# Values estimated by a neural network for possibly hypothetical materials (not first-principles results)

We ran ML-HSE on gold substituting for vanadium (Au$_{V}$) in monoclinic NaVO$_2$F$_2$ (P2$_1$) (remark: further charges may be stable) and found that its transition level above valence band (+1/0) is 1.38 eV.
We ran ML-DD-RSH-CAM on dysprosium substituting for cadmium (Dy$_{Cd}$) in tetragonal NaCdInF$_6$ (P4$_2$nm) (remark: further charges may be stable; 4f levels left out) and found that its transition level above valence band (+1/0) is 8.26 eV.
When Na on P's site in NaPS2 (Cc) is calculated with ML-HSE (remark: further charges may be stable), the transition level above valence band (+1/0) is 0.53 eV.
When an arsenic self-interstitial (As$_{i}$) in monoclinic BAsO$_3$ (P2$_1$/c) is calculated with ML-r²SCAN+rVV10 with HSE06 band edges (remark: further charges may be stable), the transition level above valence band (+1/0) is 2.69 eV.
We ran ML-r²SCAN with HSE06 band edges on Pr on Tb's site in TbSF (P4/nmm) (remark: further charges may be stable; 4f levels left out) and found that its transition level above valence band (+1/0) is 0.01 eV.
We ran ML-r²SCAN with HSE06 band edges on a v_V center in BaCeO₈V₂ (No. 164) (remark: further charges may be stable) and found that its transition level above valence band (+1/0) is 1.95 eV.
When vanadium substituting for aluminum in monoclinic Al$_2$SiS$_3$ (Cc) is calculated with ML-HSE (remark: further charges may be stable), the transition level above valence band (+1/0) is 0.01 eV.
We ran ML-HSE on F on O's site in Li8PbO6 (R-3) (remark: further charges may be stable) and found that its transition level above valence band (+1/0) is 3.32 eV.
We ran ML-r²SCAN+rVV10 with HSE06 band edges on silver substituting for aluminum (Ag$_{Al}$) in cubic Ga$_7$AlSb$_8$ (F$\bar{4}$3m) (remark: further charges may be stable) and found that its transition level above valence band (+1/0) is 0.01 eV.
We ran ML-HSE on manganese substituting for niobium (Mn$_{Nb}$) in triclinic Bi$_7$Nb$_3$O$_{18}$ (P1) (remark: further charges may be stable) and found that its transition level above valence band (+1/0) is 0.01 eV.
We ran ML-HSE on a vacant oxygen site (Va$_{O}$) in triclinic Sr$_3$Sc$_4$O$_9$ (P$\bar{1}$) (remark: further charges may be stable) and found that its transition level above valence band (+1/0) is 4.13 eV.
When Si on Ga's site in BiGaIr2S6 (P21/m) is calculated with ML-HSE (remark: further charges may be stable), the transition level above valence band (+1/0) is 1.61 eV.
When yttrium substituting for cerium (Y$_{Ce}$) in triclinic CeHf$_3$O$_8$ (P$\bar{1}$) is calculated with ML-HSE (remark: further charges may be stable), the transition level above valence band (+1/0) is 0.40 eV.
We ran ML-r²SCAN with HSE06 band edges on a zinc-on-bismuth antisite (Zn$_{Bi}$) in rhombohedral Bi$_2$ZnPdO$_6$ (R3) (remark: further charges may be stable) and found that its transition level above valence band (+1/0) is 0.40 eV.
We ran ML-HSE on La vacancy in Sr2LaTaO6 (Pc) (remark: further charges may be stable) and found that its transition level above valence band (+1/0) is 1.38 eV.
We ran ML-r²SCAN with HSE06 band edges on a vacant oxygen site (Va$_{O}$) in orthorhombic zinc(II) carbonate (Pnma) (remark: further charges may be stable) and found that its transition level above valence band (+1/0) is 2.38 eV.